Task: estimate the ML-HSE06 with spin–orbit coupling result for the interface of InP0.0625As0.9375 with Al0.375In0.625As, coherently strained to (001)-oriented InP (remark: this method failed a lab check).
Answer: valence band discontinuity ΔEv (positive if higher in the first layer) 0.28 eV

Q: What does ML-HSE06 with spin–orbit coupling give for the interface of Al0.25In0.75P with Al0.75Ga0.25As0.875P0.125, coherently strained to (001)-oriented InP (remark: this method failed a lab check)?
A: The valence band discontinuity ΔEv (positive if higher in the first layer) is -0.25 eV.

Q: What does ML-HSE06 with spin–orbit coupling give for the interface of Ga0.1875Al0.8125As with AlP, coherently strained to (001)-oriented GaAs (remark: this method failed a lab check)?
A: The valence band discontinuity ΔEv (positive if higher in the first layer) is 0.46 eV.

Task: estimate the ML-HSE06 with spin–orbit coupling result for the interface of Mg0.625Zn0.375S with In0.0625Ga0.9375As0.875P0.125, coherently strained to (001)-oriented GaAs (remark: this method failed a lab check).
Answer: valence band discontinuity ΔEv (positive if higher in the first layer) -2.06 eV

Task: estimate the ML-HSE06 with spin–orbit coupling result for Al0.375Ga0.625As/GaAs0.5625Sb0.4375 on Ge(110) (remark: this method failed a lab check).
Answer: valence band discontinuity ΔEv (positive if higher in the first layer) -0.84 eV

Q: What does ML-HSE06 with spin–orbit coupling give for the interface of Ga0.5Al0.5P with Ge0.28125Si0.71875, coherently strained to (110)-oriented Ge (remark: this method failed a lab check)?
A: The valence band discontinuity ΔEv (positive if higher in the first layer) is -0.71 eV.

Task: estimate the ML-HSE06 with spin–orbit coupling result for In0.375Al0.625P/Al0.4375Ga0.5625Sb on In0.375Ga0.625As(001) (remark: this method failed a lab check).
Answer: valence band discontinuity ΔEv (positive if higher in the first layer) -1.38 eV

Task: estimate the ML-HSE06 with spin–orbit coupling result for Si0.71875Ge0.28125/Al0.75Ga0.25As0.4375Sb0.5625 on Ge(110) (remark: this method failed a lab check).
Answer: valence band discontinuity ΔEv (positive if higher in the first layer) -0.29 eV

Q: What does ML-HSE06 with spin–orbit coupling give for the interface of Ge0.0625Si0.9375 with Si, coherently strained to (001)-oriented GaAs (remark: this method failed a lab check)?
A: The valence band discontinuity ΔEv (positive if higher in the first layer) is 0.04 eV.

Q: What does ML-HSE06 with spin–orbit coupling give for the interface of Mg0.125Cd0.875S with InP0.5625As0.4375, coherently strained to (001)-oriented InP (remark: this method failed a lab check)?
A: The valence band discontinuity ΔEv (positive if higher in the first layer) is -1.27 eV.

Q: What does ML-HSE06 with spin–orbit coupling give for the interface of Ga0.25In0.75As with Ga0.125In0.875As, coherently strained to (001)-oriented InAs (remark: this method failed a lab check)?
A: The valence band discontinuity ΔEv (positive if higher in the first layer) is 0.05 eV.

Task: estimate the ML-HSE06 with spin–orbit coupling result for the interface of AlSb0.75P0.25 with CdSe, coherently strained to (110)-oriented GaSb (remark: this method failed a lab check).
Answer: valence band discontinuity ΔEv (positive if higher in the first layer) 1.12 eV

Q: What does ML-HSE06 with spin–orbit coupling give for the interface of CdTe0.25S0.75 with Ga0.5In0.5As, coherently strained to (001)-oriented In0.048Ga0.952As (remark: this method failed a lab check)?
A: The valence band discontinuity ΔEv (positive if higher in the first layer) is -0.64 eV.

Task: estimate the ML-HSE06 with spin–orbit coupling result for the interface of InSb with GaSb0.5P0.5, coherently strained to (001)-oriented Ge (remark: this method failed a lab check).
Answer: valence band discontinuity ΔEv (positive if higher in the first layer) 1.03 eV

Q: What does ML-HSE06 with spin–orbit coupling give for the interface of GaP0.0625As0.9375 with Al0.25Ga0.75As0.1875P0.8125, coherently strained to (001)-oriented GaAs (remark: this method failed a lab check)?
A: The valence band discontinuity ΔEv (positive if higher in the first layer) is 0.35 eV.

Task: estimate the ML-HSE06 with spin–orbit coupling result for the interface of GaSb0.6875As0.3125 with In0.5625Al0.4375P0.625Sb0.375, coherently strained to (001)-oriented In0.125Ga0.875As (remark: this method failed a lab check).
Answer: valence band discontinuity ΔEv (positive if higher in the first layer) 0.52 eV